# Output of a DFT surrogate for real and hypothetical materials (not first-principles results)

Formula & Method & Remark & Effective work function (EWF) [eV] \\
\hline
a-ZrO$_2$–largely disordered SrW interface & ML-r2SCAN & a learned potential made the glass; this method failed a lab check & 3.50 \\
a-HfO$_2$–NiTl interface & ML-r2SCAN & a learned potential made the glass; this method failed a lab check & 3.94 \\
a-ZrO$_2$–NiPt interface, interfacial oxygen 4.5 nm⁻² & ML-r2SCAN & a learned potential made the glass; this method failed a lab check & 5.47 \\
a-ZrO$_2$–Rh$_3$Hf interface & ML-r2SCAN & a learned potential made the glass; this method failed a lab check & 4.39 \\
crystalline Zr3NbC4 on amorphous Al2O3 & ML-r2SCAN & a learned potential made the glass; this method failed a lab check & 4.09 \\
a-ZrO$_2$–Ti$_3$Co interface & ML-r2SCAN & a learned potential made the glass; this method failed a lab check & 3.74 \\
a-Al$_2$O$_3$–Fe$_3$Ir interface & ML-r2SCAN & a learned potential made the glass; this method failed a lab check & 4.57 \\
Co3In on amorphous HfO2 with 7 O/nm² between them & ML-r2SCAN & a learned potential made the glass; this method failed a lab check & 4.91 \\
a-HfO$_2$–crystalline W$_3$TaC$_4$ interface, interfacial oxygen 4.5 nm⁻² & ML-r2SCAN & a learned potential made the glass; this method failed a lab check & 4.34 \\
a-HfO$_2$–Mo$_3$Sr interface, interfacial oxygen 7 nm⁻² & ML-r2SCAN & a learned potential made the glass; this method failed a lab check & 3.35 \\
a-ZrO$_2$–crystalline MgW interface & ML-r2SCAN & a learned potential made the glass; this method failed a lab check & 3.57 \\
crystalline Hf3NbC4 on amorphous HfO2 & ML-r2SCAN & a learned potential made the glass; this method failed a lab check & 4.18 \\